Values estimated by a neural network for possibly hypothetical materials:

Calculations on a (310)-oriented surface of MnRu4 (I4/m) with ML-r2SCAN yield a r²SCAN adsorption energy of Cl of -1.70 eV.
With ML-r2SCAN+U, we obtain for Ni3Pb2V(PO4)6 (R3) an effective mass (holes) of 7.5 m₀.